Machine-learning estimates, not calculations

We ran estimated r2SCAN+rVV10 on Pnnm CuSe2(010) on I4/mmm TiAl3(001) and found that its interface separation energy is 2.93 J/m2.

When cubic Na(111) grown on cubic HoHg(111) is calculated with estimated r2SCAN+rVV10, the interface separation energy is 1.15 J/m2.

We ran estimated r2SCAN+rVV10 on tetragonal Sr2Nb5O9(001) grown on cubic Cu3Au(100) and found that its interface separation energy is 1.35 J/m2.

When tetragonal CuGaS2(101) grown on cubic PbTe(110) is calculated with estimated r2SCAN+rVV10, the interface separation energy is 0.65 J/m2.

We ran estimated r2SCAN+rVV10 on Rh(111) deposited on TeO2(101) (remark: this method failed a lab check: a work of adhesion's change between two substrates) and found that its work of interfacial separation per unit area is 1.17 J/m2.

We ran estimated r2SCAN+rVV10 on hexagonal V2AlC(0001) grown on trigonal Sc2C(0001) and found that its interface separation energy is 3.5 J/m2.

When Cmcm VB(010) on Fm-3m PbS(100) is calculated with estimated r2SCAN+rVV10 (remark: this method failed a lab check: work of separation), the interface separation energy is 2.41 J/m2.

When Ta(110) on GeO2(101) (rutile structure) is calculated with estimated r2SCAN+rVV10 (remark: this method failed a lab check: a work of adhesion's change between two substrates), the work of interfacial separation per unit area is 4.96 J/m2.

When cubic LaNi2(100) grown on cubic ScPt(110) is calculated with estimated r2SCAN+rVV10, the interface separation energy is 2.48 J/m2.

We ran estimated r2SCAN+rVV10 on orthorhombic CdP2(100) grown on cubic LiCl(100) and found that its interface separation energy is 0.32 J/m2.

When cubic ThTe(110) grown on hexagonal Os(0001) is calculated with estimated r2SCAN+rVV10, the interface separation energy is 3.1 J/m2.

When cubic Li2S(111) grown on cubic Ge(111) is calculated with estimated r2SCAN+rVV10, the interface separation energy is 0.5 J/m2.

We ran estimated r2SCAN+rVV10 on orthorhombic PtSi(100) grown on orthorhombic TiGe2(111) and found that its interface separation energy is 2.15 J/m2.

We ran estimated r2SCAN+rVV10 on hexagonal Ti2GaC(0001) grown on hexagonal Hf5Si3(0001) and found that its interface separation energy is 4.31 J/m2.

We ran estimated r2SCAN+rVV10 on Fddd TiGe2(111) on P4/mmm FePt(001) and found that its interface separation energy is 3.6 J/m2.

When I41/amd Mo2N(101) on P42/mnm TaO2(100) is calculated with estimated r2SCAN+rVV10, the interface separation energy is 2.52 J/m2.

We ran estimated r2SCAN+rVV10 on tetragonal W2B(101) grown on cubic SrPd2(100) and found that its interface separation energy is 3.19 J/m2.

We ran estimated r2SCAN+rVV10 on cubic CoSi(111) grown on cubic TiW(100) [bcc (100)] and found that its interface separation energy is 4.77 J/m2.

When P6222 NbGe2(10-10) on Pa-3 PdSb2(100) is calculated with estimated r2SCAN+rVV10, the interface separation energy is 1.85 J/m2.

We ran estimated r2SCAN+rVV10 on Zr(0001) on TiSi2(010) (C49 structure) (remark: this method has passed no lab check, and failed one on pairs that react) and found that its work of interfacial separation per unit area is 3.82 J/m2.

When monoclinic Ta6S(10-1) grown on tetragonal TiGa3(112) is calculated with estimated r2SCAN+rVV10, the interface separation energy is 3.23 J/m2.

When Im-3m Na(110) on I41/amd ZrSiO4(110) is calculated with estimated r2SCAN+rVV10 (remark: this method failed a lab check: work of separation), the interface separation energy is 0.67 J/m2.

We ran estimated r2SCAN+rVV10 on hexagonal Tm(0001) grown on rhombohedral Sb2TeSe2(0001) (remark: this method failed a lab check: work of separation) and found that its interface separation energy is 2.05 J/m2.

When rhombohedral LiPb(10-11) grown on hexagonal AlN(10-10) is calculated with estimated r2SCAN+rVV10 (remark: this method failed a lab check: work of separation), the interface separation energy is 1.51 J/m2.

We ran estimated r2SCAN+rVV10 on cubic LaTe(100) grown on tetragonal CuPN2(101) (remark: this method failed a lab check: work of separation) and found that its interface separation energy is 3.02 J/m2.

When Fd-3m HfW2(110) on Cmcm TiSi2(021) is calculated with estimated r2SCAN+rVV10, the interface separation energy is 4.76 J/m2.

When tetragonal Pd4Se(001) grown on cubic Nb3Au(100) is calculated with estimated r2SCAN+rVV10, the interface separation energy is 4.95 J/m2.

When cubic HfRu(111) grown on tetragonal CoGa3(111) is calculated with estimated r2SCAN+rVV10, the interface separation energy is 4.4 J/m2.

When tetragonal FePd(101) grown on tetragonal W5Si3(110) is calculated with estimated r2SCAN+rVV10, the interface separation energy is 3.9 J/m2.

When hexagonal AuSn(0001) grown on orthorhombic Ag5SbS4(110) is calculated with estimated r2SCAN+rVV10 (remark: this method failed a lab check: work of separation), the interface separation energy is 1.23 J/m2.

We ran estimated r2SCAN+rVV10 on Pm-3n Mo3Ge(110) on Pca21 ZrO2(110) (remark: this method failed a lab check: work of separation) and found that its interface separation energy is 2.46 J/m2.

We ran estimated r2SCAN+rVV10 on Re(0001) on ZnTiO3(0001) (ilmenite structure) (remark: this method failed a lab check: a work of adhesion's change between two substrates) and found that its work of interfacial separation per unit area is 1.34 J/m2.